Predictions of a model fitted to DFT for possibly hypothetical materials:

We ran ML-r2SCAN+rVV10 on amorphous B40La39Fe21 oxide (remark: a learned potential made the glass) and found that its Young's modulus is 70 GPa.
When non-crystalline As17P44Te39 is calculated with ML-r2SCAN+rVV10 (remark: a learned potential made the glass), the Young's modulus is 23 GPa.
We ran ML-DFT-r2SCAN on non-crystalline N0.8Al0.2 (remark: a learned potential made the glass; the modulus is about 15% above a fully relaxed glass's) and found that its Young's modulus is 80 GPa.
When non-crystalline Zr0.54Hf0.28Al0.18O1.91 is calculated with ML-r2SCAN+rVV10 (remark: a learned potential made the glass), the Young's modulus is 144 GPa.
We ran ML-r2SCAN+rVV10 on non-crystalline Ca0.67Sc0.33O1.165 (remark: a learned potential made the glass) and found that its Young's modulus is 85 GPa.
We ran ML-r2SCAN+rVV10 on non-crystalline C56Ge44 (ρ = 2.430 g/cm³) (remark: a learned potential made the glass) and found that its Young's modulus is 183 GPa.
When amorphous Ge27S43Te30 is calculated with ML-r2SCAN+rVV10 (remark: a learned potential made the glass), the Young's modulus is 17 GPa.
We ran ML-DFT-r2SCAN on a-Fe89Y11 (remark: a learned potential made the glass; the modulus is about 15% above a fully relaxed glass's) and found that its Young's modulus is 112 GPa.
We ran ML-r2SCAN+rVV10 on amorphous Zn72Se14Al14 oxide (remark: a learned potential made the glass) and found that its Young's modulus is 87 GPa.
When amorphous Ga45In34Ca21 oxide is calculated with ML-r2SCAN+rVV10 (remark: a learned potential made the glass), the Young's modulus is 99 GPa.
When non-crystalline Si0.5C0.26N0.24 (ρ = 2.894 g/cm³) is calculated with ML-r2SCAN+rVV10 (remark: a learned potential made the glass), the Young's modulus is 272 GPa.
We ran ML-r2SCAN+rVV10 on non-crystalline Al65O35 (ρ = 2.133 g/cm³) (remark: a learned potential made the glass) and found that its Young's modulus is 124 GPa.
When amorphous Y56Al37Zr7 oxide is calculated with ML-r2SCAN+rVV10 (remark: a learned potential made the glass), the Young's modulus is 121 GPa.
We ran ML-r2SCAN+rVV10 on non-crystalline Ti0.62Al0.38O1.81 (remark: a learned potential made the glass) and found that its Young's modulus is 139 GPa.
When amorphous La53Zr47 oxynitride with 50% N is calculated with ML-r2SCAN+rVV10 (remark: a learned potential made the glass), the Young's modulus is 93 GPa.
We ran ML-r2SCAN+rVV10 on non-crystalline Sn0.46Nb0.31W0.23O2.385 (remark: a learned potential made the glass) and found that its Young's modulus is 75 GPa.